Estimates for ideal, clean interfaces

{"compound": "NaCl(100)/ScN(100)", "method": "estimated r²SCAN+rVV10", "work of separation W_sep [J m⁻²]": 0.34}
{"compound": "FeAl3Si2(100)/Mo(110)", "method": "estimated r²SCAN+rVV10", "work of separation W_sep [J m⁻²]": 3.84}
{"compound": "Mo3Ge(110)/LiNbO2(0001)", "method": "estimated r²SCAN+rVV10", "remark": "this method failed a lab check: work of separation", "work of separation W_sep [J m⁻²]": 1.62}
{"compound": "Pt3Si(10-1)/FeBO3(10-11)", "method": "estimated r²SCAN+rVV10", "remark": "this method failed a lab check: work of separation", "work of separation W_sep [J m⁻²]": 1.29}
{"compound": "PtSi(100)/KCuO2(010)", "method": "estimated r²SCAN+rVV10", "remark": "this method failed a lab check: work of separation", "work of separation W_sep [J m⁻²]": 0.44}
{"compound": "SrZn2P2(10-11)/KMgF3(100)", "method": "estimated r²SCAN+rVV10", "work of separation W_sep [J m⁻²]": 0.69}
{"compound": "Pnma HfSi(210) on P21/m ZrSe3(001)", "method": "estimated r²SCAN+rVV10", "remark": "this method failed a lab check: work of separation", "work of separation W_sep [J m⁻²]": 1.05}
{"compound": "P4/mmm MnPd(110) on F-43m BeS(111)B", "method": "estimated r²SCAN+rVV10", "remark": "this method failed a lab check: work of separation", "work of separation W_sep [J m⁻²]": 1.22}
{"compound": "KLaO2(10-14)/MgIn2S4(100)", "method": "estimated r²SCAN+rVV10", "work of separation W_sep [J m⁻²]": 0.73}
{"compound": "Im-3m V(111) on P21/c TaON(100)", "method": "estimated r²SCAN+rVV10", "remark": "this method failed a lab check: work of separation", "work of separation W_sep [J m⁻²]": 3.03}
{"compound": "NaCl(100)/FeS2(100)", "method": "estimated r²SCAN+rVV10", "work of separation W_sep [J m⁻²]": 0.5}
{"compound": "TiAl3(001)/Ta2C(0001)", "method": "estimated r²SCAN+rVV10", "work of separation W_sep [J m⁻²]": 4.8}
{"compound": "YPd3(100)/RbLaS2(10-14)", "method": "estimated r²SCAN+rVV10", "remark": "this method failed a lab check: work of separation", "work of separation W_sep [J m⁻²]": 1.25}
{"compound": "Ti(0001)/SrS2(100)", "method": "estimated r²SCAN+rVV10", "remark": "this method failed a lab check: work of separation", "work of separation W_sep [J m⁻²]": 3.78}
{"compound": "NdZn(100)/LaAsTe(001)", "method": "estimated r²SCAN+rVV10", "remark": "this method failed a lab check: work of separation", "work of separation W_sep [J m⁻²]": 1.65}
{"compound": "F-43m ZnS(110) on I4/mmm OsAl2(101)", "method": "estimated r²SCAN+rVV10", "work of separation W_sep [J m⁻²]": 1.68}